formula & symmetry & functional & Frohlich coupling strength for holes \\
\hline
triclinic Cs$_{3}$Rb$_{6}$Na$_{2}$Cd$_{3}$H$_{17}$ & P-1 & ML-r²SCAN & 6 \\